Predictions of a model fitted to DFT for possibly hypothetical materials.

When Fm-3m NaF(100) on Pbcn MgNb2O6(100) is calculated with ML-r2SCAN+rVV10 with HSE06 band edges, the VBO (NaF − MgNb2O6) is -1.84 eV.